Machine-learning estimates, not calculations

Task: estimate the ML-HSE06 result for the nearest-neighbour pair of Fe on the Hf sublattice and S at a site normally held by O in m-HfO2.
Answer: binding energy (positive if they attract) (Fe_Hf(-2) + S_O(0) → Fe_Hf–S_O(-2)) 0.94 eV